Estimated by a model fitted to DFT

We ran surrogate HSE06 hybrid DFT on a substitutional Pd impurity at the C site paired with a native Si interstitial in 4H-SiC and found that its binding energy (Pd_C (q = 0) + Si_i (q = +2) -> (Pd_C–Si_i) (q = +2), isolated defects minus complex) is 1.65 eV.